Surrogate-model predictions

1. wurtzite aluminium nitride, As_Al-Zn_Al associate: ML-predicted HSE06 hybrid DFT E_b (positive = bound) for (As_Al-Zn_Al)• from As_Al•• + Zn_Al′ 1.19 eV
2. anatase TiO2 [I41/amd], F on O's site next to Si on Ti's site: estimated HSE06 hybrid DFT E_b (positive = bound) for E_F at midgap 0.07 eV
3. bixbyite diindium trioxide, Ge_In-P_In associate: ML-estimated HSE06 hybrid DFT E_b (positive = bound) for E_F at midgap -0.09 eV
4. 4H-SiC [P63mc], Cr on C's site next to Ti on C's site: ML-estimated HSE06 hybrid DFT E_b (positive = bound) for (Cr_C-Ti_C)• from Cr_C• + Ti_C× 0.54 eV
5. alpha-tin(II) oxide [P4/nmm, #129], Mg_Sn-V_O associate: ML-predicted HSE06 hybrid DFT E_b (positive = bound) for neutral pair from neutral constituents 0.72 eV
6. monoclinic zirconium(IV) oxide [P2₁/c, #14], Be_Zr-W_Zr associate: surrogate HSE06 hybrid DFT E_b (positive = bound) for (Be_Zr-W_Zr)′′′ from Be_Zr′′ + W_Zr′ -0.14 eV
7. diamond cubic elemental silicon, Co interstitial defect neighboring a vanadium interstitial defect: ML-predicted HSE06 hybrid DFT E_b (positive = bound) for (Coᵢ-vanadiumᵢ)•• from Coᵢ• + vanadiumᵢ• 0.06 eV
8. ordered Hf₀.₅Zr₀.₅O₂ [Pc, #7], La_Zr-Li_Zr associate, alloy in an ordered configuration: ML-estimated HSE06 hybrid DFT E_b (positive = bound) for Fermi level at the host's own trapped hole's level 1.02 eV